Estimates for ideal, clean interfaces

ML-estimated r2SCAN+rVV10 gives a film of CsCl-type PrMg(100) on cubic YB12(110) a work of separation per unit area of 3.53 J m⁻².
ML-estimated r2SCAN+rVV10 gives a film of tetragonal TiAl3(101) on body-centered cubic Na(110) a work of separation per unit area of 1.27 J m⁻².
ML-estimated r2SCAN+rVV10 gives a film of kesterite-type Cu2ZnSnS4(100) on layered perovskite Ca3Ti2O7(100) a work of separation per unit area of 0.32 J m⁻².
ML-estimated r2SCAN+rVV10 gives a film of zircon-type HfSiO4(110) on rhombohedral LiNbO3(11-20) a work of separation per unit area of 1.7 J m⁻².
ML-estimated r2SCAN+rVV10 predicts that a film of tetragonal K2HgO2(110) on hexagonal ZnO(11-20) has a work of separation per unit area of 0.79 J m⁻².
ML-estimated r2SCAN+rVV10 gives P63/mmc C(0001) on C2/m TaSb2(10-1) a work of separation per unit area of 0.33 J m⁻².
ML-estimated r2SCAN+rVV10 predicts that a film of hexagonal Cd(10-10) on tetragonal NbRu(101) has a work of separation per unit area of 2.73 J m⁻².
ML-estimated r2SCAN+rVV10 predicts that a film of tetragonal ZrSiS(001) on cubic YH2(111) has a work of separation per unit area of 1.24 J m⁻².
ML-estimated r2SCAN+rVV10 predicts that the Ag(111)–Zr-terminated SrZrO3(010) interface (remark: this method failed a lab check: a work of adhesion's change between two substrates) has an interface separation energy of 0.89 J m⁻².
ML-estimated r2SCAN+rVV10 predicts that I4/mmm MoSi2(001) on R-3c IrF3(10-11) (remark: this method failed a lab check: work of separation) has a work of separation per unit area of 3.12 J m⁻².
ML-estimated r2SCAN+rVV10 gives a film of rhombohedral PdCoO2(0001) on B2 YbIn(100) a work of separation per unit area of 4.91 J m⁻².
ML-estimated r2SCAN+rVV10 predicts that I4/mcm Zr2Si(001) on P42/mnm CoF2(100) (remark: this method failed a lab check: work of separation) has a work of separation per unit area of 2.68 J m⁻².